Machine-learning estimates, not calculations

When a nearest-neighbor pair of F on the N site and C replacing a B atom in BN (F-43m) is calculated with ML-estimated HSE06 (remark: shallow levels aren't counted), the +3/+2 charge-state transition energy above the VBM is 1.94 eV.
We ran ML-estimated HSE06 on a nearest-neighbor pair of a nickel atom at an interstitial site and scandium replacing a zirconium atom in m-ZrO2 (remark: shallow levels aren't counted) and found that its ε(+1/0) above the valence band maximum is 2.43 eV.
We ran ML-predicted HSE06 on a single Be atom replacing C and K at a site normally held by C on neighbouring sites in 4H-SiC (remark: shallow levels aren't counted) and found that its ε(-2/-3) referenced to the valence band edge is 2.44 eV.
When Sb on Ge's site next to interstitial vanadium (V, which isn't a vacancy) in diamond-cubic Ge (Fd-3m) is calculated with surrogate HSE06, the association energy (EF at midgap, energy cost of separating the pair) is -0.12 eV.
We ran ML-r2SCAN on F_i [+1] in WSe2 (bulk 2H) and found that its migration barrier is 1.37 eV.
We ran estimated HSE06 on the Cl_S-Ga_Mo pair in bulk 2H-MoS2 (remark: shallow levels aren't counted) and found that its depth of the 0/-1 level below the CBM is 1.39 eV.
When Al on Si's site next to a vacancy of Si in silicon is calculated with surrogate HSE06 (remark: shallow levels aren't counted), the transition level above valence band (0/-1) is 0.57 eV.
We ran estimated HSE06 on a single N atom replacing O directly beside an interstitial Na atom in monoclinic HfO2 (remark: shallow levels aren't counted) and found that its E(+5/+3) − E_VBM is 1.22 eV.
When a complex of Al on the Si site and interstitial O in alpha-quartz SiO2 (P3221) is calculated with ML-estimated HSE06 (remark: shallow levels aren't counted), the thermodynamic 0/-1 level above the valence band is 2.78 eV.
We ran surrogate HSE06 on a nearest-neighbor pair of a V_N vacancy and a niobium atom occupying a gallium site in wurtzite GaN (P63mc) and found that its binding energy (positive if they attract) (between neutral defects) is 1.87 eV.
We ran estimated HSE06 on Se on the As site beside a Br_As substitution in zinc-blende GaAs (F-43m) and found that its binding energy of the complex formed via Br_As(+2) + Se_As(+1) → Br_As–Se_As(+3) is -0.51 eV.
We ran ML-HSE06 on a complex of substitutional Be on the Al site and one Zr atom in place of a host La atom at nearest-neighbour separation in rhombohedral LaAlO3 and found that its binding energy (positive if they attract) (between neutral defects) is 4.36 eV.